Learned estimates of DFT results for possibly hypothetical materials (not first-principles results).

Calculations on hexagonal ordered Ba0.5Ca0.5Se(0001) surface (P63/mmc) (from the bulk band edges) with ML-DFT-HSE06 yield a VBM depth below vacuum of 3.37 eV.